# Values estimated by a neural network for real and hypothetical materials (not calculations)

With ML-DFT-r2SCAN, we obtain for Ba1 O16 P4 Sb2 (R-3) (remark: without LO-TO splitting) an ω_max(Γ) of 1246 cm⁻¹.
Calculations on F2 K1 O2 Ta1 (Ama2) with ML-DFT-r2SCAN (remark: without LO-TO splitting) yield an ω_max(Γ) of 851 cm⁻¹.
Calculations on Ca1 O12 Sr2 Y6 (P-6) with ML-DFT-r2SCAN (remark: without LO-TO splitting) yield an ω_max(Γ) of 638 cm⁻¹.
Calculations on pyroxene CaCoGe2O6 with ML-DFT-r2SCAN (remark: without LO-TO splitting) yield an ω_max(Γ) of 844 cm⁻¹.
With ML-r²SCAN+rVV10, we obtain for MgBeCl4 (Cmcm) (remark: without LO-TO splitting) an ω_max(Γ) of 642 cm⁻¹.
Calculations on Cu1 F6 Ru1 (R-3) with ML-r²SCAN+U (remark: without LO-TO splitting) yield an ω_max(Γ) of 597 cm⁻¹.
Calculations on Lu2 O2 Pb1 (I4/mmm) with ML-DFT-r2SCAN (remark: without LO-TO splitting) yield an ω_max(Γ) of 542 cm⁻¹.
With ML-r²SCAN+U+rVV10, we obtain for Cr1 Cs1 I6 V1 (P312) (remark: without LO-TO splitting) an ω_max(Γ) of 227 cm⁻¹.
With ML-DFT-r2SCAN, we obtain for Al4 C4 Th1 (I422) (remark: without LO-TO splitting) an ω_max(Γ) of 796 cm⁻¹.
Calculations on Dy2 Ge1 O6 Pd1 (P21/c) with ML-r²SCANh (remark: without LO-TO splitting) yield an ω_max(Γ) of 691 cm⁻¹.
With ML-DFT-r2SCAN, we obtain for F5 Ga1 K2 (C2/m) (remark: without LO-TO splitting) an ω_max(Γ) of 561 cm⁻¹.
Calculations on Rb3TlAc2O6 (C2/m) with ML-DFT-r2SCAN (remark: without LO-TO splitting) yield an ω_max(Γ) of 441 cm⁻¹.